Surrogate-model predictions

Calculations on a film of Pt₃Ge₂(100) on NiGe(101) with estimated r²SCAN+rVV10 yield a work per unit area to separate the interface into two free surfaces of 3.55 J/m2.
With estimated r²SCAN+rVV10, we obtain for a film of Au(111) on Sr₂Ru₃O₁₀(100) a work per unit area to separate the interface into two free surfaces of 0.66 J/m2.
With estimated r²SCAN+rVV10, we obtain for a film of Zn(0001) on Mg₃Sb₂(10-11) (remark: this method failed a lab check: work of separation) a work per unit area to separate the interface into two free surfaces of 0.67 J/m2.
Calculations on a film of HfMo₂(110) on PtCoO₂(0001) with estimated r²SCAN+rVV10 yield a work per unit area to separate the interface into two free surfaces of 6.83 J/m2.
With estimated r²SCAN+rVV10, we obtain for a film of Cr₃C(001) on ErMg(110) a work per unit area to separate the interface into two free surfaces of 3.63 J/m2.
With estimated r²SCAN+rVV10, we obtain for Pt(001) bonded to ZrC(001) (remark: this method has passed no lab check, and failed one on pairs that react) a reversible work per unit area to separate the interface into two free surfaces of 3.91 J/m2.
With estimated r²SCAN+rVV10, we obtain for a film of Ti₃SiC₂(0001) on Cs₂O(0001) (remark: this method failed a lab check: work of separation) a work per unit area to separate the interface into two free surfaces of 0.69 J/m2.
With estimated r²SCAN+rVV10, we obtain for a film of MnAs(10-10) on Co₂FeAl(110) a work per unit area to separate the interface into two free surfaces of 2.37 J/m2.